# A fitted model's guesses for real and hypothetical materials (not first-principles results)

Sr2CuO3 (Immm) by ML-r2SCAN+U, with HSE06's ε∞ => ε(0) 12.0
MoScMg$_4$Br$_2$N$_5$ (#12) by ML-r²SCAN => ε(0) 24.2
Mg3SiO (Pnma) by ML-r2SCAN and r2SCAN+rVV10 => ε(0) 26.6
Cs2ZnOF2 (I-43m) by ML-r2SCAN and HSE06 => ε(0) 8.1
W$_2$SnCa$_2$O$_{10}$ (#227) by ML-r²SCAN => ε(0) 21.9
TaHfAlO$_6$ (#60) by ML-HSE => ε(0) 25.2
CdCa$_2$Te$_3$ (#62) by ML-r²SCAN => ε(0) 15.5
CrAsO4 (Imma) by ML-r2SCAN+U and HSE06 => ε(0) 7.3
MgCaBa$_4$TeSeO$_{12}$ (#2) by ML-r²SCAN => ε(0) 17.4
PbCuSCl$_5$H (#11) by ML-r2SCAN+rVV10 and HSE06 => ε(0) 13.5
BaSiS$_3$ (#14) by ML-r2SCAN and r2SCAN+rVV10 => ε(0) 10.2
beta-lithium arsenate by ML-r²SCAN => ε(0) 5.53
Na1 P2 S6 Y1 (No. 2) by ML-r2SCAN and r2SCAN+rVV10 => ε(0) 9.9
Y$_2$NaSbO$_6$ (#14) by ML-HSE => ε(0) 15.2
Cr$_2$Ca$_2$SrF$_{12}$ (#44) by ML-r2SCAN+U and HSE06 => ε(0) 8.1
TiZr$_5$Hf$_6$Ba$_{12}$O$_{36}$ (#12) by ML-r²SCAN => ε(0) 65.3